spinel Sn$_{2}$GeN$_{4}$
functional: ML-GW (G₀W₀@r2SCAN)
predicted band gap: 1.91 eV

LaMoN$_{3}$ (space group R3c, #161)
functional: ML-HSE06 hybrid DFT
predicted band gap: 1.97 eV

Sr$_{8}$Bi$_{4}$H$_{2}$O (space group I4/mmm, #139)
functional: ML-HSE06 hybrid DFT
predicted band gap: 1.35 eV

CuMg$_{14}$BS$_{16}$ (space group Cm, #8)
functional: ML-HSE06 hybrid DFT
predicted band gap: 2.70 eV

TcOF3 (space group P212121)
functional: ML-HSE06 hybrid DFT
predicted band gap: 1.47 eV

Y6Sc4Ni5C5 (space group I-42d)
functional: ML-HSE06 hybrid DFT
predicted band gap: 0.00 eV

NaHgZn2BS5 (space group P1)
functional: ML-HSE06 hybrid DFT
predicted band gap: 2.87 eV

FrY(SeO$_{4}$)$_{2}$ (space group P$\bar{3}$m1, #164)
functional: ML-HSE06 hybrid DFT
predicted band gap: 6.07 eV

Ba$_{2}$CeZr$_{2}$Ag$_{3}$F$_{19}$ (space group C2, #5)
functional: ML-HSE06 hybrid DFT
predicted band gap: 1.94 eV

mercury(I) tungstate (space group C2/c, #15)
functional: ML-DD-RSH-CAM with spin-orbit coupling
predicted band gap: 3.18 eV

germanium(IV) sulfide (space group C2, #5)
functional: ML-HSE06 hybrid DFT
predicted band gap: 3.29 eV

Sr5V4O15 (space group P-1)
functional: ML-DD-RSH-CAM
predicted band gap: 6.23 eV